Estimates only: a machine-learned model predicted what each named method would give, and no value below is a calculation or measurement. Some random noise has been added.

The entry for Mg(0001) bonded to Ti-ended 211 MAX-type Ti2AlN(0001) with B at an areal density of 4.0 nm^-2 in between (remark: this method has passed no lab check, and failed one on pairs that react) records the ML-predicted r2SCAN+rVV10 work of separation as 2.6 J/m².
The value we adopt for the ML-predicted HSE06 pairwise binding energy of a complex of one Br atom in place of a host Se atom and one Mo atom adsorbed on the sheet at nearest-neighbour separation in monolayer MoSe2 (remark: all defects neutral) is 2.29 eV.
Note that the ML-predicted r2SCAN relaxed separation work (lower of the values for leaving the impurity on the film or on the substrate) for Au(111) in contact with rock salt-type NbN(001) across an interface containing a sheet density of 7.5e14 Mn atoms per cm² (remark: not checked against measurements) is 2.26 J/m².
For the pair dissociation energy (energy needed to split the neutral pair into isolated neutral defects) of the S_i defect with the Sc_Ga substitutional defect as its nearest neighbour in Ga2O3, ML-predicted HSE06 yields 1.4 eV.
For a system consisting of the Te2V complex in germanium, the ML-predicted HSE06 cluster binding energy (isolated neutral vacancy and dopants minus the neutral cluster) is 4.81 eV.
